Rough figures, taken from calculations and perturbed at random

[approximate HSE06 hybrid DFT] monoclinic HfO2 in P2_1/c, nearest-neighbor Zr_Hf–Ba_Hf pair (remark: the host may rearrange around Ba_Hf–Zr_Hf(0); the host may rearrange around Ba_Hf(0)): Eb (energy released on pairing) for neutral pair from neutral constituents = -0.18 eV
[approximate HSE06 hybrid DFT] 4H-SiC in P6_3mc, nearest-neighbor H_i–As_Si pair: Eb (energy released on pairing) for neutral pair from neutral constituents = 2.22 eV
[approximate HSE06 hybrid DFT] Sc2O3 in Ia-3, P migration by the interstitial mechanism, bixbyite, charge +5 (remark: r2SCAN's barrier changed by -0.66 eV from the smaller supercell to the larger, so it may not be converged in the cell's size): 3D migration barrier = 2.02 eV
[approximate HSE06 hybrid DFT] HfZrO4 in Pc, nearest-neighbor Ta_Hf–Si_Hf pair, atomically ordered alloy: (+1/-1) thermodynamic transition level below the conduction band edge = 0.72 eV
[approximate HSE06 hybrid DFT] alpha-GaN, nearest-neighbor H_i–V_Ga pair: (-1/-2) thermodynamic transition level above the valence band edge = 1.8 eV
[approximate HSE06 hybrid DFT] monoclinic ZrO2, nearest-neighbor Sc_Zr–Nb_Zr pair: Eb (energy released on pairing) for Nb_Zr[+1] + Sc_Zr[0] -> (Nb_Zr–Sc_Zr)[+1] = 0.12 eV
[approximate r2SCAN meta-GGA] zinc-blende BAs, Ti–vacancy pair moving on the B sublattice, q = -2 (remark: In r2SCAN, at the lowest form, the triplet lies only +0.22 eV from the closed shell before it relaxes, and it has a path only in the smaller cell): 3D migration barrier = 4.31 eV
[approximate r2SCAN meta-GGA] bixbyite In2O3, Sn–vacancy pair moving on the In sublattice, q = -2: 3D migration barrier = 2.5 eV
[approximate HSE06 hybrid DFT] zinc-blende AlAs, nearest-neighbor H_i–Te_As pair (remark: Te_As–H_i(+2) is lower with its parts further apart): (+2/0) thermodynamic transition level above the valence band edge = 0.44 eV
[approximate HSE06 hybrid DFT] sinoite (Si2N2O), B_Si: (+1/0) thermodynamic transition level above the valence band edge = 0.49 eV
[approximate HSE06 hybrid DFT] diamond-cubic Ge in Fd-3m, In on Ge's site next to Sn on Ge's site: Eb (energy released on pairing) for neutral pair from neutral constituents = -0.5 eV
[approximate HSE06 hybrid DFT] β-Ga2O3, nearest-neighbor N_O–Cl_O pair: Eb (energy released on pairing) for Cl_O[+1] + N_O[-1] -> (Cl_O–N_O)[0] = 0.55 eV
[approximate HSE06 hybrid DFT] wurtzite ZnO in P6_3mc, nearest-neighbor Si_Zn–Cu_Zn pair: (+2/+1) thermodynamic transition level above the valence band edge = 1.64 eV
[approximate HSE06 hybrid DFT] 2H-MoS2 in P63/mmc, Ti on Mo's site next to a vacancy of Mo: (0/-1) thermodynamic transition level below the conduction band edge = 0.68 eV
[approximate HSE06 hybrid DFT] Si-I, nearest-neighbor Cl_i–Ge_Si pair: Eb (energy released on pairing) for neutral pair from neutral constituents = -0.11 eV
[approximate HSE06 hybrid DFT] zinc-blende InP in F-43m, Cd on In's site next to S on P's site: Eb (energy released on pairing) for Cd_In[-1] + S_P[+1] -> (Cd_In–S_P)[0] = 0.29 eV
[approximate HSE06 hybrid DFT] C-type Y2O3, nearest-neighbor H_i–Zr_Y pair: Eb (energy released on pairing) for Zr_Y[+1] + H_i[-1] -> (Zr_Y–H_i)[0] = 0.24 eV
[approximate HSE06 hybrid DFT] zinc-blende GaAs, nearest-neighbor Te_As–Si_Ga pair: Eb (energy released on pairing) for Si_Ga[+1] + Te_As[+1] + 2 e⁻ -> (Si_Ga–Te_As)[0] = -0.27 eV
[approximate HSE06 hybrid DFT] w-AlN, Zn_Al: (+1/0) thermodynamic transition level above the valence band edge = 0.41 eV
[approximate HSE06 hybrid DFT] cubic diamond (C), nearest-neighbor Si_C–P_C pair (remark: the host may rearrange around P_C–Si_C(-3)): (-1/-3) thermodynamic transition level above the valence band edge = 5.1 eV
[approximate HSE06 hybrid DFT] alpha-Al2O3 in R-3c, nearest-neighbor Cl_O–C_Al pair (remark: C_Al–Cl_O(-3) has rearranged away from the named sites; C_Al–Cl_O(-4) can rearrange into a lower defect; C_Al–Cl_O(-4) has rearranged away from the named sites; C_Al–Cl_O(-4) may not be converged; C_Al–Cl_O can rearrange into a lower defect): (-3/-4) thermodynamic transition level above the valence band edge = 6.86 eV
[approximate HSE06 hybrid DFT] rutile GeO2, nearest-neighbor V_O–Ga_Ge pair: Eb (energy released on pairing) for Ga_Ge[-1] + V_O[+2] -> (Ga_Ge–V_O)[+1] = 0.89 eV
[approximate r2SCAN meta-GGA] bcc Mo, vanadium–vacancy pair moving on the Mo sublattice: 3D migration barrier = 1.56 eV
[approximate HSE06 hybrid DFT] low quartz (SiO2), nearest-neighbor Hf_Si–C_O pair (remark: C_O–Hf_Si(+3) has rearranged away from the named sites; C_O–Hf_Si(+3) may not be converged; the host may rearrange around C_O–Hf_Si(+3)): Eb (energy released on pairing) for C_O[+2] + Hf_Si[0] + h⁺ -> (C_O–Hf_Si)[+3] = 1.5 eV